non-crystalline B0.65Al0.2Ga0.15Ox
functional: ML-r2SCAN+rVV10
remark: a learned potential made the glass
density ρ: 2.53 g/cc

amorphous Ge30In29Al23Ga18 oxide
functional: ML-r2SCAN+rVV10
remark: a learned potential made the glass
density ρ: 5.06 g/cc

amorphous Hf57La24B19 oxynitride with 38% N
functional: ML-r2SCAN+rVV10
remark: a learned potential made the glass
density ρ: 7.82 g/cc

non-crystalline Te0.87Se0.07In0.06
functional: ML-r2SCAN+rVV10
remark: a learned potential made the glass
density ρ: 5.72 g/cc

non-crystalline Ti0.56Si0.21Ge0.14Nb0.09O2.04
functional: ML-r2SCAN+rVV10
remark: a learned potential made the glass
density ρ: 3.55 g/cc

non-crystalline aluminum boron silicon oxynitride (Al0.4B0.3Si0.3O0.313N0.891)
functional: ML-r2SCAN+rVV10
remark: a learned potential made the glass
density ρ: 2.85 g/cc

amorphous Al65Si20Y12Sr3 oxide
functional: ML-r2SCAN+rVV10
remark: a learned potential made the glass
density ρ: 3.30 g/cc

non-crystalline Al0.46Zr0.37Si0.17O1.77
functional: ML-r2SCAN+rVV10
remark: a learned potential made the glass
density ρ: 3.97 g/cc

non-crystalline Ti0.68S0.19Te0.13
functional: ML-r2SCAN+rVV10
remark: a learned potential made the glass
density ρ: 4.97 g/cc

non-crystalline Hf0.48Zr0.3Si0.22Ox
functional: ML-r2SCAN+rVV10
remark: a learned potential made the glass
density ρ: 6.67 g/cc

amorphous B91Ba9 oxide
functional: ML-r2SCAN+rVV10
remark: a learned potential made the glass
density ρ: 2.51 g/cc

non-crystalline niobium magnesium oxynitride (Nb0.67Mg0.33O1.385N0.414)
functional: ML-r2SCAN+rVV10
remark: a learned potential made the glass
density ρ: 4.63 g/cc